Surrogate-model predictions for possibly hypothetical materials (not first-principles results)

| Compound | Space group | Case | Theory | Remark | Result |
|---|---|---|---|---|---|
| Cs3Sr2UTe6 | C2/m | - | ML-r2SCAN+rVV10 | - | effective mass of holes 3.4 m0 |
| orthorhombic Rb₂CoPd₂S₄ | #69 | (113) facet, from the bulk band edges | ML-r2SCAN+rVV10 | - | E_vac − E_VBM 4.54 eV |
| Fe10Co12Sn3W5 | Cmme | (110) surface | ML-DFT-r2SCAN | - | surface formation energy 2.23 J/m2 |
| triclinic La₈Bi₇IO₃₂ | #1 | - | ML-DFT-r2SCAN | - | E_form -2.07 eV atom⁻¹ |
| In3AsP2 | Cc | Si on P's site, in the growth that favours it most | ML-r2SCAN+rVV10 with HSE06 band edges | further charges may be stable | defect formation energy at mid-gap 0.92 eV |
| a-In₁₈.₉Ga₁₂.₇Ge₆.₉O₆₁.₄ | - | - | ML-r2SCAN+rVV10 | a learned potential made the glass | energy of formation from the elements -1.84 eV atom⁻¹ |
| a-Si₂₄.₅Al₁₁.₅O₅₉.₅N₄.₅ | - | - | an ML model of a learned potential | - | dens. 2.42 g/cm3 |
| monoclinic Y₃PdSi₃ | #12 | - | ML-DFT-r2SCAN | - | K_0 100 GPa |
| monoclinic Na₂ZnPH | #11 | - | ML-DFT-r2SCAN | - | estimated band gap 2.09 eV |
| tetragonal Ta₂Nb₃VCo₁₂ | #85 | (100) facet | ML-DFT-r2SCAN | - | work function φ 4.29 eV |
| cubic Ca₄ZrZn₂IrPd | #216 | (210) facet | ML-DFT-r2SCAN | - | work function φ 2.85 eV |
| orthorhombic Nd₃SbTe₂ | #71 | (001) facet | ML-r2SCAN+rVV10 | - | work function φ 2.88 eV |